Output of a DFT surrogate for real and hypothetical materials.

Formula & Space group & System & Method & Remark & Result \\
\hline
Rb5TlI6 & C2/m & - & ML-HSE06 & - & predicted energy band gap 4.64 eV \\
CaSiO3 & P-1, #2 & neutral calcium monovacancy, Ca-rich chemical potentials & ML-r2SCAN & - & ΔEf 11.09 eV \\
a-(La2O3)0.31(SiO2)0.413(Y2O3)0.19(Sc2O3)0.087 & - & - & ML-r2SCAN & a learned potential made the glass & predicted band gap including tail states 4.32 eV \\
YRhSi2 & P4/nmm & - & ML-r2SCAN & - & αV/3 at 300 K 9.7 ×10⁻⁶ K⁻¹ \\
AmB4O8 (010) surface & C2/c, #15 & from the bulk band edges & ML-r2SCAN & - & ionization potential 6.96 eV \\
Mo3La2O12 & P-421m, #113 & - & ML-r2SCAN & without LO-TO splitting & highest-frequency Γ mode without LO–TO splitting 980 1/cm \\
amorphous Co54Fe23Nb19B4 & - & - & ML-r2SCAN & a learned potential made the glass; the modulus is about 15% above a fully relaxed glass's & elastic modulus (E) 155 GPa \\
Y2NiIn8 & P4/mmm & (001) surface & ML-RPBE & - & carbon adsorption energy calculated with the RPBE functional 3.16 eV \\
CdMgSrP2 & Cm, #8 & - & ML-HSE06 & - & predicted energy band gap 1.86 eV \\
V6CN3 & R3, #146 & - & ML-r2SCAN & - & predicted energy band gap 0.00 eV \\
Ti3GeO8 & C222, #21 & - & ML-r2SCAN & without LO-TO splitting & highest-frequency Γ mode without LO–TO splitting 819 1/cm \\
Ga2AlLi4 & Cmcm, #63 & - & ML-r²SCAN, quasi-harmonic to first order & - & αV/3 at 300 K (r2SCAN) 28.5 ×10⁻⁶ K⁻¹ \\
SrGeRuO5 & C2/c, #15 & at T = 300 K & ML-r2SCAN & - & isotopically pure lattice thermal conductivity 5.8 W/(m·K) \\
GaN/a-BN interface & - & - & ML-r²SCAN with hybrid band edges & a learned potential made the glass; this method failed a lab check & CBO (BN − GaN) 3.18 eV \\
a-(SiO2)0.488(Ga2O3)0.22(TeO2)0.293 & - & - & ML-r²SCAN+rVV10 & a learned potential made the glass & density ρ 3.88 g cm⁻³ \\
ZnCu2SiTe3S & Cm, #8 & arsenic incorporated on the sulfur sublattice & ML-DD-RSH-CAM & further charges may be stable & (-/0) thermodynamic transition level above the valence band edge 0.25 eV \\